Estimated by a model fitted to DFT

We ran surrogate DFT-HSE06 on Ta on Ga's site next to Te on Sb's site in zinc-blende GaSb (F-43m) and found that its binding energy (positive if they attract) (between neutral defects) is 0.2 eV.
When a C–Mo defect pair (C_O–Mo_Si) in zircon-type HfSiO₄ is calculated with estimated DFT-HSE06, the binding energy (positive if they attract) (Fermi level at the conduction band's bottom) is -0.98 eV.